Task: estimate the ML-r2SCAN meta-GGA result for CO$_{4}$Si$_{3}$ in Cmcm, no. 63.
Answer: r2SCAN high-frequency relative permittivity 2.85

Q: What does ML-r2SCAN meta-GGA give for orthorhombic Li$_{4}$S$_{4}$Sn?
A: The high-frequency relative permittivity is 4.18.

Q: What does ML-HSE06 hybrid DFT give for FeHC5O4 in C2/m?
A: The high-frequency relative permittivity is 3.59.

Q: What does ML-HSE06 hybrid DFT give for Na$_{3}$S$_{3}$Sb in P2$_{1}$3, no. 198?
A: The high-frequency relative permittivity is 4.48.

Task: estimate the ML-r2SCAN meta-GGA result for CuGa2SbN4 in Pmn21.
Answer: r2SCAN high-frequency relative permittivity 8.9

Q: What does ML-r2SCAN meta-GGA give for CaPo$_{4}$SrTh in P2/m, no. 10?
A: The r2SCAN high-frequency relative permittivity is 7.57.

Task: estimate the ML-r2SCAN and r2SCAN+rVV10 result for BaMgPo$_{2}$ in Pnma, no. 62.
Answer: high-frequency relative permittivity 7.32

Task: estimate the ML-r2SCAN meta-GGA result for B$_{6}$O$_{11}$Sr$_{2}$ in P4bm, no. 100.
Answer: r2SCAN high-frequency relative permittivity 2.75

Q: What does ML-HSE06 hybrid DFT give for Cs2AlGaBi2Sb in P-3m1?
A: The high-frequency relative permittivity is 9.9.

Task: estimate the ML-r2SCAN meta-GGA result for ordered Mg$_{0.8}$Cd$_{0.2}$S in Cmc2$_{1}$, no. 36.
Answer: r2SCAN high-frequency relative permittivity 4.06

Task: estimate the ML-HSE06, on the structure from r2SCAN result for Ca7SnNb8F48 in Cm.
Answer: high-frequency relative permittivity 2.15

Q: What does ML-HSE06 hybrid DFT give for BaH$_{6}$RbRh in Pmc2$_{1}$, no. 26?
A: The high-frequency relative permittivity is 3.43.